{"compound": "YP5", "space_group": "P21/m", "system": "at 300 K", "method": "ML-r2SCAN meta-GGA", "tunnelling percent of conductivity": 1.4}
{"compound": "C14H10CdN6S2", "space_group": "P-1, No. 2", "system": "calculated at 300 K", "method": "ML-r2SCAN meta-GGA", "tunnelling percent of conductivity": 22.4}
{"compound": "manganese dioxide (MnO2)", "space_group": "Pa-3, No. 205", "system": "calculated at 300 K", "method": "ML-r2SCAN meta-GGA", "tunnelling percent of conductivity": 1.1}
{"compound": "SrPd2O2F4", "space_group": "P-1, No. 2", "system": "calculated at 300 K", "method": "ML-r²SCAN+U", "tunnelling percent of conductivity": 12.2}
{"compound": "LiNbO2(TeO3)", "space_group": "P212121, No. 19", "system": "calculated at 300 K", "method": "ML-r2SCAN meta-GGA", "tunnelling percent of conductivity": 33.3}
{"compound": "LuTl2Pb3F13", "space_group": "Ima2, No. 46", "system": "calculated at 300 K", "method": "ML-r2SCAN meta-GGA", "tunnelling percent of conductivity": 57.0}
{"compound": "GaTiVF6", "space_group": "P312, No. 149", "system": "calculated at 300 K", "method": "ML-r²SCAN+U", "tunnelling percent of conductivity": 25.9}
{"compound": "GdY3Fe4O12", "space_group": "I-4m2, No. 119", "system": "calculated at 300 K", "method": "ML-r²SCAN+U", "tunnelling percent of conductivity": 16.3}
{"compound": "Ga2S2Se", "space_group": "Imm2, No. 44", "system": "calculated at 300 K", "method": "ML-r²SCAN+rVV10", "tunnelling percent of conductivity": 0.5}
{"compound": "GaAlCO", "space_group": "R-3m", "system": "at 300 K", "method": "ML-r2SCAN meta-GGA", "tunnelling percent of conductivity": 1.2}
{"compound": "BaCaCuO3", "space_group": "C2/m, No. 12", "system": "calculated at 300 K", "method": "ML-r2SCAN meta-GGA", "tunnelling percent of conductivity": 7.3}
{"compound": "CsTbGeS4", "space_group": "P21, No. 4", "system": "calculated at 300 K", "method": "ML-r²SCAN+rVV10", "tunnelling percent of conductivity": 9.3}